Estimates, from a fitted model

compound | ML-estimated thermal conductivity [W m⁻¹ K⁻¹]
C2S, 13
Nb3Sc11S24, 1.7
EuCo2Sb2, 9
Zr0.78Ti0.22CoSb, 12
HO3Zn, 2.4
HgSb2Se4, 0.61
Cr6EuO10, 5.4
TiSm2B2O8, 2.7
Eu0.95Zn2P1.8As0.2, 3.5
Na12KAl5Ti3Se20, 0.75
As3Be2K2Y, 3.2
CsNi2O2, 3.7
Co3Yb6K5F29, 1.9
Er2ZnP4Sn, 3.1
Ni0.51Cu0.49Fe2S4 (space group Fd-3m), 3.0
La1.9Tb0.1B2.931, 15
SrZrMoO6, 2.9
BSbO4, 26
Cs3KGeO4, 0.67
PbRb4Cl6, 0.47
BiCsF3, 0.9
Nb5S2, 5.5
CoNb (space group P4/mmm), 31
NdCrO2, 4.5